Within ML-r2SCAN+U, CoMnSc2O6 (P31m) is found to have an estimated E_gap of 1.38 eV.